ML estimates:

We ran ML-r2SCAN with HSE06 band edges on PdSn3 on Si(111) (remark: this method failed a lab check) and found that its n-type Schottky barrier height is 0.69 eV.
We ran ML-r²SCAN on a (113) slab of Mn5GeSi (No. 123) and found that its adsorption energy E_ads of H at the r2SCAN level is -0.79 eV.